Machine-learning estimates, not calculations

Rb2P3(001) (Fmmm) on PbS(100) (Fm-3m) by ML-predicted r2SCAN+rVV10 -> work of separation 0.26 J m-2
Mo2N(001) (I4_1/amd) on LaTe(100) (Fm-3m) by ML-predicted r2SCAN+rVV10 -> work of separation 1.41 J m-2
CuPN2(101) (I-42d) on Ge(100) (Fd-3m) by ML-predicted r2SCAN+rVV10 -> work of separation 2.12 J m-2
Pm-3m Sr3SnO(100) on Pnma YAlO3(001) by ML-predicted r2SCAN+rVV10 (remark: this method failed a lab check: work of separation) -> work of separation 0.97 J m-2
Sr(001)–α-silicon nitride-type Si3N4(10−10) interface by ML-predicted r2SCAN+rVV10 (remark: this method failed its lab check) -> work of separation 2.03 J m-2
Sc(0001) on CeO2(110) (fluorite structure) by ML-predicted r2SCAN+rVV10 (remark: this method failed a lab check: a work of adhesion's change between two substrates) -> work of separation 4.03 J m-2
WO3(001) (P4/nmm) on BaNb2O6(001) (C222_1) by ML-predicted r2SCAN+rVV10 -> work of separation 0.42 J m-2
NaYS2(10-14) (R-3m) on InP(110) (F-43m) by ML-predicted r2SCAN+rVV10 -> work of separation 0.65 J m-2
CuGaS2(110) (I-42d) on Ca3AsN(100) (Pnma) by ML-predicted r2SCAN+rVV10 -> work of separation 1.21 J m-2
Ba5Ta4O15(0001) (P-3m1) on Na2O(111) (Fm-3m) by ML-predicted r2SCAN+rVV10 -> work of separation 0.84 J m-2
Co2B(101) (I4/mcm) on NiGe(101) (Pnma) by ML-predicted r2SCAN+rVV10 -> work of separation 3.93 J m-2
Fm-3m Cu(111) on Pm-3m ZrIr3(110) by ML-predicted r2SCAN+rVV10 -> work of separation 3.89 J m-2
Co2MnSi(111) (Fm-3m) on PdCoO2(0001) (R-3m) by ML-predicted r2SCAN+rVV10 -> work of separation 4.76 J m-2
P-43m Cu3VSe4(100) on Pa-3 RuS2(100) by ML-predicted r2SCAN+rVV10 -> work of separation 1.15 J m-2
P63/mmc Co(10-11) on Cmcm YGe3(010) by ML-predicted r2SCAN+rVV10 -> work of separation 3.73 J m-2
Rh2P(100) (Fm-3m) on Pt3Si(10-1) (C2/m) by ML-predicted r2SCAN+rVV10 -> work of separation 3.92 J m-2
P4/mmm MnPd(001) on P42/nmc ZrO2(100) by ML-predicted r2SCAN+rVV10 (remark: this method failed a lab check: work of separation) -> work of separation 1.63 J m-2
Pnma NiSi(001) on I4/mcm Ta2Ni(110) by ML-predicted r2SCAN+rVV10 -> work of separation 4.95 J m-2
ZrRh3(100) (Pm-3m) on InS(010) (Pnnm) by ML-predicted r2SCAN+rVV10 (remark: this method failed a lab check: work of separation) -> work of separation 2.92 J m-2
CuAl(10-1) (C2/m) on Al(111) (Fm-3m) by ML-predicted r2SCAN+rVV10 -> work of separation 2.06 J m-2
Zr5Te6(11-20) (P-3m1) on LiI(110) (Fm-3m) by ML-predicted r2SCAN+rVV10 (remark: this method failed a lab check: work of separation) -> work of separation 0.43 J m-2
Cs(100) (Im-3m) on CsN3(112) (I4/mcm) by ML-predicted r2SCAN+rVV10 (remark: this method failed a lab check: work of separation) -> work of separation 0.39 J m-2
Pb(001) on CaTiO3(100) (orthorhombic perovskite structure) by ML-predicted r2SCAN+rVV10 (remark: this method failed a lab check: a work of adhesion's change between two substrates) -> work of separation 0.41 J m-2
La(001)–NbN(110) interface by ML-predicted r2SCAN+rVV10 (remark: this method has passed no lab check, and failed one on pairs that react) -> work of separation 3.08 J m-2
ThN(100) (Fm-3m) on HfO2(111) (Fm-3m) by ML-predicted r2SCAN+rVV10 (remark: this method failed a lab check: work of separation) -> work of separation 1.52 J m-2
Fm-3m Pd(111) on Fm-3m InTe(100) by ML-predicted r2SCAN+rVV10 -> work of separation 2.14 J m-2
CuZn(110)–Bi2O3(−101) interface by ML-predicted r2SCAN+rVV10 (remark: this method failed a lab check: a work of adhesion's change between two substrates) -> work of separation 0.82 J m-2
YH2(111) (Fm-3m) on PdHg(111) (P4/mmm) by ML-predicted r2SCAN+rVV10 -> work of separation 2.04 J m-2
Sn(110) (I4_1/amd) on Pd3Te2(110) (Cmcm) by ML-predicted r2SCAN+rVV10 -> work of separation 1.82 J m-2
YPt3(100) (Pm-3m) on Fe2B(001) (I4/mcm) by ML-predicted r2SCAN+rVV10 -> work of separation 4.61 J m-2
Fm-3m Ni(111) on F-43m NdPdBi(110) by ML-predicted r2SCAN+rVV10 (remark: this method failed a lab check: work of separation) -> work of separation 2.51 J m-2
Fd-3m C(100) on R-3 CaPdF6(11-20) by ML-predicted r2SCAN+rVV10 -> work of separation 2.03 J m-2